Machine-learning estimates, not calculations

surrogate HSE06 gives C on Ga's site next to interstitial Ga in beta-Ga2O3 (C2/m) a binding energy (positive if they attract) (C_Ga(+1) + Ga_i(+1) + e⁻ → C_Ga–Ga_i(+1)) of 2.96 eV.
ML-predicted HSE06 predicts that Mo on Zr's site next to Ti on Zr's site in monoclinic ZrO2 (P21/c) has a binding energy (positive if they attract) (Mo_Zr(0) + Ti_Zr(-1) → Mo_Zr–Ti_Zr(-1)) of 0.07 eV.
surrogate HSE06 gives Mn at an interstitial site next to Mg on the In site in IGZO (P2/m) (ordered alloy phase) a binding energy (positive if they attract) (Mg_In(-1) + Mn_i(+2) → Mg_In–Mn_i(+1)) of 1.28 eV.
ML-HSE06 gives F at an interstitial site next to Na on the Ga site in wurtzite gallium nitride a binding energy (positive if they attract) (Na_Ga(-1) + F_i(+1) → Na_Ga–F_i(0)) of 1.8 eV.
ML-estimated HSE06 gives Mn on Hf's site next to Si on Zr's site in HfZrO4 (Pc) (an ordered alloy) a binding energy (positive if they attract) (Mn_Hf(0) + Si_Zr(0) → Mn_Hf–Si_Zr(0)) of 0.29 eV.
estimated HSE06 gives a Si self-interstitial next to Pd on the Ge site in zincblende SiGe (F-43m) (ordered alloy phase) a binding energy (positive if they attract) (Pd_Ge(-1) + Si_i(0) → Pd_Ge–Si_i(-1)) of 1.46 eV.
ML-estimated HSE06 gives vanadium at an interstitial site next to Si on the Ti site in rutile titanium dioxide a binding energy (positive if they attract) (Si_Ti(+1) + vanadium_i(+3) → Si_Ti–vanadium_i(+4)) of 0.41 eV.
surrogate HSE06 gives the Ce vacancy next to Li on the Ce site in ceria (CeO<sub>2</sub>) (Fm-3m) a binding energy (positive if they attract) (Li_Ce(-1) + v_Ce(0) → Li_Ce–v_Ce(-1)) of 1.37 eV.
ML-HSE06 gives N on the O site next to Fe on the Al site in theta-alumina a binding energy (positive if they attract) (Fe_Al(+1) + N_O(+1) → Fe_Al–N_O(+2)) of 0.37 eV.
ML-HSE06 predicts that Ti on the Al site next to Se on the N site in w-aluminum nitride has a binding energy (positive if they attract) (Se_N(+1) + Ti_Al(+1) → Se_N–Ti_Al(+2)) of -0.43 eV.
surrogate HSE06 gives the O vacancy next to Al on the Cu site in cuprite cuprous oxide a binding energy (positive if they attract) (Fermi level at the conduction band's bottom) of -0.02 eV.
ML-estimated HSE06 gives As on Sr's site next to Fe on Sr's site in tetragonal SrTiO3 (I4/mcm) a binding energy (positive if they attract) (Fermi level at the conduction band's bottom) of 0.18 eV.